# Predictions of a model fitted to DFT for possibly hypothetical materials (not calculations)

With ML-r2SCAN+rVV10, we obtain for Ta5N6(10-10) on a La2SiO5(100) substrate, coincidence cell 2 (remark: this method failed a lab check) an ideal work of separation of 2.1 J m-2.
Calculations on MgAl2O4(110) on a Sc2O3(110) substrate with ML-r2SCAN+rVV10 (remark: this method failed a lab check) yield an ideal work of separation of 2.3 J m-2.
Calculations on Ti(0001) on a Si2N2O(100) substrate with ML-r2SCAN+rVV10 (remark: this method failed a lab check) yield an ideal work of separation of 4.3 J m-2.
Calculations on NiAl(110) on a MgTe2O5(001) substrate with ML-r2SCAN+rVV10 (remark: this method failed a lab check) yield an ideal work of separation of 0.9 J m-2.
With ML-r2SCAN+rVV10, we obtain for Ti3B4(001) on a Ca2SnO4(010) substrate (remark: this method failed a lab check) an ideal work of separation of 3.2 J m-2.
Calculations on Fm-3m BaS(100) on Pnma Ca2Ge(100) with ML-r2SCAN+rVV10 (remark: this method failed a lab check) yield an ideal work of separation of 0.7 J m-2.
With ML-r2SCAN+rVV10, we obtain for RbAlF4(001) on a SrO(100) substrate (remark: this method failed a lab check) an ideal work of separation of 0.2 J m-2.
Calculations on R-3m GeSb2Te4(0001) on P63/mmc Mg(10-11), fit 3 with ML-r2SCAN+rVV10 (remark: this method failed a lab check) yield an ideal work of separation of 0.7 J m-2.
With ML-r2SCAN+rVV10, we obtain for BaHfN2(001) on a trigonal GeO2(10-11) substrate (remark: this method failed a lab check) an ideal work of separation of 1.8 J m-2.
With ML-r2SCAN+rVV10, we obtain for P4/mmm CoPt(101) on P4/mmm TiAlN2(001) [rock salt (100)] (remark: this method failed a lab check) an ideal work of separation of 3.3 J m-2.
Calculations on NbSe3(001) on a cubic C(111) substrate with ML-r2SCAN+rVV10 (remark: this method failed a lab check) yield an ideal work of separation of 1.9 J m-2.
With ML-r2SCAN+rVV10, we obtain for Pm-3m FeRh(110) on Fm-3m BaS(100), fit 2 (remark: this method failed a lab check) an ideal work of separation of 1.1 J m-2.
With ML-r2SCAN+rVV10, we obtain for InSbS3(001) on a cubic GaN(110) substrate (remark: this method failed a lab check) an ideal work of separation of 0.7 J m-2.
Calculations on cubic CdS(110) on a ZnIn2Te4(100) substrate with ML-r2SCAN+rVV10 (remark: this method failed a lab check) yield an ideal work of separation of 0.3 J m-2.
With ML-r2SCAN+rVV10, we obtain for ZrN(100) on an AlB2-type YSi2(10-11) substrate (remark: this method failed a lab check) an ideal work of separation of 1.6 J m-2.
Calculations on InSb(110) on a BaSe3(001) substrate with ML-r2SCAN+rVV10 (remark: this method failed a lab check) yield an ideal work of separation of 0.6 J m-2.
With ML-r2SCAN+rVV10, we obtain for AgInS2(110) on a ZnGeAs2(110) substrate (remark: this method failed a lab check) an ideal work of separation of 1.3 J m-2.
Calculations on R-3c LaCuO3(01-12) on Pm-3m LaB6(111) with ML-r2SCAN+rVV10 (remark: this method failed a lab check) yield an ideal work of separation of 4.7 J m-2.
Calculations on TlCl(110) on a BP(111)B substrate with ML-r2SCAN+rVV10 (remark: this method failed a lab check) yield an ideal work of separation of 0.6 J m-2.
With ML-r2SCAN+rVV10, we obtain for Fm-3m Co2MnSi(110) on P42/mnm MgF2(100) (remark: this method failed a lab check) an ideal work of separation of 0.5 J m-2.
Calculations on Ag(100) on a CdSnAs2(100) substrate with ML-r2SCAN+rVV10 (remark: this method failed a lab check) yield an ideal work of separation of 1.2 J m-2.
Calculations on LiPd(10-11) on an AlAs(110) substrate with ML-r2SCAN+rVV10 (remark: this method failed a lab check) yield an ideal work of separation of 1.7 J m-2.
With ML-r2SCAN+rVV10, we obtain for Zr5Si3(10-10) on a HoHg(100) substrate, coincidence cell 4 (remark: this method failed a lab check) an ideal work of separation of 3.1 J m-2.
Calculations on F-43m GaSb(110) on P6/mmm YbSi2(10-11), fit 4 with ML-r2SCAN+rVV10 (remark: this method failed a lab check) yield an ideal work of separation of 1.0 J m-2.